# Neural-network predictions (not first-principles results)

| compound | space group | case | method | remark | formation energy with Fermi level in mid gap [eV] |
|---|---|---|---|---|---|
| BaZrSi2O7 | C2 | C on O's site, in the growth that favours it most | ML-r²SCAN with HSE06 band edges | further charges may be stable | 4.00 |